Estimated by a model fitted to DFT

orthorhombic AgCuS(010)/orthorhombic PrScO₃(100) | ML-estimated r²SCAN+rVV10 | work of separation (WoS): 0.8 J/m^2
hexagonal MoC(112̄0)/face-centered cubic Rh(111) | ML-estimated r²SCAN+rVV10 | work of separation (WoS): 4.75 J/m^2
Cr(110) on TiAl-ended Ti3AlC(001) (antiperovskite structure) | ML-estimated r²SCAN+rVV10 (remark: this method has passed no lab check, and failed one on pairs that react) | interfacial cleavage energy: 3.33 J/m^2
cubic LaSe(100)/Pu2C3-type Y₂C₃(100) | ML-estimated r²SCAN+rVV10 | work of separation (WoS): 1.29 J/m^2
cubic Pd₃Sn(110)/orthorhombic inverse perovskite Sr₃SiO(100) | ML-estimated r²SCAN+rVV10 (remark: this method failed a lab check: work of separation) | work of separation (WoS): 2.28 J/m^2
hexagonal NiSb(101̄0)/D88 Ti₅Si₃(101̄0) | ML-estimated r²SCAN+rVV10 | work of separation (WoS): 2.83 J/m^2
CsCl-type HoMg(100)/cubic Laves phase ZrW₂(110) | ML-estimated r²SCAN+rVV10 | work of separation (WoS): 3.56 J/m^2
face-centered cubic Au(100)/cubic LaZn(100) | ML-estimated r²SCAN+rVV10 | work of separation (WoS): 3.22 J/m^2
cubic TbHg(111)/rhombohedral Ga₂O₃(101̄1) | ML-estimated r²SCAN+rVV10 (remark: this method failed a lab check: work of separation) | work of separation (WoS): 3.34 J/m^2
P63/mmc Hf(10-10) on Pnma YAlO3(100) | ML-estimated r²SCAN+rVV10 (remark: this method failed a lab check: work of separation) | work of separation (WoS): 2.52 J/m^2
tetragonal MoO₂(100)/rhombohedral MgPdF₆(0001) | ML-estimated r²SCAN+rVV10 (remark: this method failed a lab check: work of separation) | work of separation (WoS): 1.28 J/m^2
tetragonal BaNb₄O₆(001)/hexagonal Ru(101̄1) | ML-estimated r²SCAN+rVV10 | work of separation (WoS): 2.28 J/m^2
tetragonal Hf₃Te₂(001)/cubic HfN(100) | ML-estimated r²SCAN+rVV10 | work of separation (WoS): 1.04 J/m^2
cubic GaAs(100)/cubic GaP(110) | ML-estimated r²SCAN+rVV10 | work of separation (WoS): 1.49 J/m^2
cubic LuMg(110)/orthorhombic YF₃(111) | ML-estimated r²SCAN+rVV10 (remark: this method failed a lab check: work of separation) | work of separation (WoS): 1.25 J/m^2
Pnma IrGe(011) on P63/mmc LaSeF(0001) | ML-estimated r²SCAN+rVV10 (remark: this method failed a lab check: work of separation) | work of separation (WoS): 0.83 J/m^2
NaCl-type NaH(100)/rhombohedral AlF₃(011̄2) | ML-estimated r²SCAN+rVV10 | work of separation (WoS): 0.29 J/m^2
hexagonal WN(101̄0)/monoclinic ZrSe₃(101) | ML-estimated r²SCAN+rVV10 (remark: this method failed a lab check: work of separation) | work of separation (WoS): 0.47 J/m^2
Fm-3m PbTe(100) on I23 Bi12GeO20(100) | ML-estimated r²SCAN+rVV10 | work of separation (WoS): 0.53 J/m^2
tetragonal TiGa₃(112)/tetragonal BaSe₃(001) | ML-estimated r²SCAN+rVV10 (remark: this method failed a lab check: work of separation) | work of separation (WoS): 1.66 J/m^2
P4/mmm CoPt(100) on P4/nmm LaCuOS(001) | ML-estimated r²SCAN+rVV10 (remark: this method failed a lab check: work of separation) | work of separation (WoS): 2.57 J/m^2
cubic NaCl(100)/monoclinic Ta₂O₅(110) | ML-estimated r²SCAN+rVV10 | work of separation (WoS): 0.56 J/m^2
Pbam Ru5Si3(100) on Pm-3m TiTc(110) | ML-estimated r²SCAN+rVV10 | work of separation (WoS): 4.97 J/m^2
hexagonal Tc(101̄0)/matlockite-type NdOCl(001) | ML-estimated r²SCAN+rVV10 (remark: this method failed a lab check: work of separation) | work of separation (WoS): 0.65 J/m^2
hexagonal Pt₂B(101̄0)/hexagonal Ti₂InN(0001) | ML-estimated r²SCAN+rVV10 | work of separation (WoS): 5.48 J/m^2
Fm-3m AgBr(100) on F-43m CdS(110) | ML-estimated r²SCAN+rVV10 | work of separation (WoS): 0.65 J/m^2
I41/amd Mo2N(001) on Im-3m Cr(100) | ML-estimated r²SCAN+rVV10 | work of separation (WoS): 4.6 J/m^2
Fm-3m Ir(111) on Fm-3m LaMg3(111) | ML-estimated r²SCAN+rVV10 | work of separation (WoS): 4.15 J/m^2
α-Al(100)/tetragonal Mo₃B₂(100) | ML-estimated r²SCAN+rVV10 | work of separation (WoS): 3.93 J/m^2
trigonal Mg₃Nb₆O₁₁(011̄2)/cubic SnF₃(100) | ML-estimated r²SCAN+rVV10 | work of separation (WoS): 2.15 J/m^2
tetragonal Y₂BiO₂(001)/tetragonal Cu₂ZnGeSe₄(001) | ML-estimated r²SCAN+rVV10 (remark: this method failed a lab check: work of separation) | work of separation (WoS): 2.5 J/m^2
orthorhombic HfSi(001)/monoclinic Ta₆S(001) | ML-estimated r²SCAN+rVV10 | work of separation (WoS): 3.93 J/m^2